La<sub>3</sub>Co<sub>4</sub>Ga<sub>4</sub> (I-43m) by ML-r2SCAN => predicted band gap 0.00 eV